Estimated by a model fitted to DFT

ML-predicted HSE06 predicts that B on Mo's site next to Nb on Mo's site in molybdenite (MoS2) (P63/mmc) has a neutral complex dissociation energy of 0.33 eV.
ML-predicted HSE06 gives a nearest-neighbor pair of a Li atom at an interstitial site and an extra, interstitial Cu atom in HfZrO4 (Pc) (an ordered alloy) (remark: shallow levels aren't counted) a ε(0/-1) referenced to the valence band edge of 5.38 eV.
estimated r2SCAN gives interstitial Ti with charge 0 in wurtzite ZnO a diffusion barrier of 1.03 eV.
surrogate HSE06 gives Fe at an interstitial site as a nearest neighbour of a single C interstitial in C (Fd-3m) a binding energy of the neutral pair of 4.52 eV.